ML-r2SCAN+rVV10 with HSE06 band edges gives P42/mnm CoF2(100) on I-42d CuInTe2(110), fit 2 a barrier height for holes going from CoF$_{2}$ to CuInTe$_{2}$ of -2.50 eV.

ML-r2SCAN+rVV10 with HSE06 band edges gives P42/mnm ZnSb2O6(100) on P63/m AcBr3(10-10) a barrier height for holes going from ZnSb$_{2}$O$_{6}$ to AcBr$_{3}$ of -1.41 eV.

ML-r2SCAN+rVV10 with HSE06 band edges gives P-31m Li2ZrF6(10-11) on P63/mmc MoSe2(0001) a barrier height for holes going from Li$_{2}$ZrF$_{6}$ to MoSe$_{2}$ of -6.13 eV.

ML-r2SCAN+rVV10 with HSE06 band edges gives a cubic C(111)/TiO$_{2}$(100) [P4$_{2}$/mnm] heterostructure a barrier height for holes going from C to TiO$_{2}$ of 1.30 eV.

ML-r2SCAN+rVV10 with HSE06 band edges predicts that an InGaP$_{2}$(100) [zincblende (110)]/InN(11$\bar{2}$0) heterostructure has a barrier height for holes going from InGaP$_{2}$ to InN of 0.77 eV.

ML-r2SCAN+rVV10 with HSE06 band edges predicts that a Ca$_{2}$Sn(001)/InSe(0001) [P6$_{3}$/mmc] heterostructure has a barrier height for holes going from Ca$_{2}$Sn to InSe of 1.32 eV.

ML-r2SCAN+rVV10 with HSE06 band edges gives a KMgF$_{3}$(110)/Na$_{3}$OCl(100) heterostructure a barrier height for holes going from KMgF$_{3}$ to Na$_{3}$OCl of -4.65 eV.

ML-r2SCAN+rVV10 with HSE06 band edges predicts that P4/mmm TlAlF4(001) on P21/c TaON(100), fit 2 has a barrier height for holes going from TlAlF$_{4}$ to TaON of 0.57 eV.

ML-r2SCAN+rVV10 with HSE06 band edges predicts that I41/a HfGeO4(001) on P41212 MgAs4(100) has a barrier height for holes going from HfGeO$_{4}$ to MgAs$_{4}$ of -4.10 eV.

ML-r2SCAN+rVV10 with HSE06 band edges gives F-43m ZnSe(110) on Fm-3m GeTe(110) a barrier height for holes going from ZnSe to GeTe of -1.40 eV.

ML-r2SCAN+rVV10 with HSE06 band edges predicts that Fm-3m CaS(100) on P63/mmc GaS(0001) has a barrier height for holes going from CaS to GaS of 0.73 eV.

ML-r2SCAN+rVV10 with HSE06 band edges predicts that a PbO(100)/cubic GaN(110) heterostructure has a barrier height for holes going from PbO to GaN of 0.17 eV.

ML-r2SCAN+rVV10 with HSE06 band edges predicts that a ScTaO$_{4}$(010)/SrTiO$_{3}$(100) heterostructure has a barrier height for holes going from ScTaO$_{4}$ to SrTiO$_{3}$ of -0.89 eV.

ML-r2SCAN+rVV10 with HSE06 band edges predicts that a RbBr(110)/InP(110) heterostructure has a barrier height for holes going from RbBr to InP of -2.43 eV.

ML-r2SCAN+rVV10 with HSE06 band edges predicts that a c-BN(110)/NaO(10$\bar{1}$0) heterostructure has a barrier height for holes going from BN to NaO of 0.02 eV.

ML-r2SCAN+rVV10 with HSE06 band edges gives a ZnO(10$\bar{1}$0)/SnO$_{2}$(101) heterostructure a barrier height for holes going from ZnO to SnO$_{2}$ of 0.68 eV.

ML-r2SCAN+rVV10 with HSE06 band edges predicts that P3121 Se(10-10) on F-43m InAs(110) has a barrier height for holes going from Se to InAs of -0.16 eV.

ML-r2SCAN+rVV10 with HSE06 band edges gives an InSe(0001) [P6$_{3}$/mmc]/NaBr(100) heterostructure a barrier height for holes going from InSe to NaBr of 1.28 eV.

ML-r2SCAN+rVV10 with HSE06 band edges predicts that a hexagonal CdS(11$\bar{2}$0)/MgAl$_{2}$C$_{2}$(10$\bar{1}$1) heterostructure has a barrier height for holes going from CdS to MgAl$_{2}$C$_{2}$ of -1.41 eV.

ML-r2SCAN+rVV10 with HSE06 band edges gives a SrHfO$_{3}$(010)/InGaO$_{3}$(11$\bar{2}$0) heterostructure a barrier height for holes going from SrHfO$_{3}$ to InGaO$_{3}$ of -0.10 eV.

ML-r2SCAN+rVV10 with HSE06 band edges predicts that a Sr$_{2}$Ge(001)/PrAlO$_{3}$(01$\bar{1}$2) heterostructure (remark: 4f levels left out) has a barrier height for holes going from Sr$_{2}$Ge to PrAlO$_{3}$ of 3.51 eV.

ML-r2SCAN+rVV10 with HSE06 band edges gives a KPrTe$_{2}$(0001)/Nd$_{2}$O$_{2}$Se(0001) heterostructure, lattice match 2 (remark: 4f levels left out) a barrier height for holes going from KPrTe$_{2}$ to Nd$_{2}$O$_{2}$Se of 2.20 eV.

ML-r2SCAN+rVV10 with HSE06 band edges gives I4/mmm Ba2ZrO4(001) on Pnma SrCaSn(101) a barrier height for holes going from Ba$_{2}$ZrO$_{4}$ to SrCaSn of -3.75 eV.

ML-r2SCAN+rVV10 with HSE06 band edges gives a cubic La$_{2}$O$_{3}$(110)/Ga$_{2}$AsP(001) [zincblende (100)] heterostructure a barrier height for holes going from La$_{2}$O$_{3}$ to Ga$_{2}$AsP of -3.06 eV.

ML-r2SCAN+rVV10 with HSE06 band edges gives a PrSF(001)/RbF(100) heterostructure (remark: 4f levels left out) a barrier height for holes going from PrSF to RbF of 1.62 eV.

ML-r2SCAN+rVV10 with HSE06 band edges gives a KMgF$_{3}$(100)/AlP(110) heterostructure, lattice match 3 a barrier height for holes going from KMgF$_{3}$ to AlP of -4.69 eV.

ML-r2SCAN+rVV10 with HSE06 band edges gives a NdOBr(001)/MgGeP$_{2}$(001) heterostructure (remark: 4f levels left out) a barrier height for holes going from NdOBr to MgGeP$_{2}$ of -2.27 eV.

ML-r2SCAN+rVV10 with HSE06 band edges predicts that Pnna BiNbO4(010) on Fm-3m Xe(110) has a barrier height for holes going from BiNbO$_{4}$ to Xe of 2.04 eV.

ML-r2SCAN+rVV10 with HSE06 band edges predicts that a BaTiF$_{6}$(11$\bar{2}$0)/LiRhO$_{2}$(10$\bar{1}$4) heterostructure has a barrier height for holes going from BaTiF$_{6}$ to LiRhO$_{2}$ of -4.91 eV.

ML-r2SCAN+rVV10 with HSE06 band edges gives I-42m Cu2CdGeTe4(001) on F-43m BeTe(110) a barrier height for holes going from Cu$_{2}$CdGeTe$_{4}$ to BeTe of 1.08 eV.

ML-r2SCAN+rVV10 with HSE06 band edges predicts that Fm-3m NaBr(100) on Pm-3m SrTiO3(110) has a barrier height for holes going from NaBr to SrTiO$_{3}$ of 0.06 eV.

ML-r2SCAN+rVV10 with HSE06 band edges gives F-43m GaSb(110) on F-43m CdSe(110) a barrier height for holes going from GaSb to CdSe of 1.48 eV.